# Values estimated by a neural network for possibly hypothetical materials

Crystal & Symmetry & Theory & Remark & Result \\
\hline
amorphous Mg-Si-Ta-O-N (cation ratio Mg:Si:Ta = 50:44:6, N/(N+O) = 0.08) & - & ML-DFT (r2SCAN) & a learned potential made the glass & formation energy -2.76 eV/atom \\
K6PdH2 & P-3m1 & ML-r2SCAN+rVV10 & - & intraband plasma frequency 2.83 eV \\